Estimated by a model fitted to DFT

| formula | space group | case | theory | remark | transition level above valence band (+2/+1) [eV] |
|---|---|---|---|---|---|
| C | Fd-3m | As on C's site next to Bi on C's site | surrogate hybrid DFT (HSE06) | shallow levels aren't counted | 1.86 |